Estimates from a network trained on simulations (not simulated directly)

When SrCa2Se3 (P-3m1, No. 164) (at 300 K) is calculated with ML-r2SCAN+rVV10, the phonon frequency at which cumulative κ_lat reaches 50% of the total is 76.6 1/cm. When Tb2HgO4 (C2/m, No. 12) is calculated with ML-r2SCAN meta-GGA, the average sound velocity is 2.65 km s⁻¹.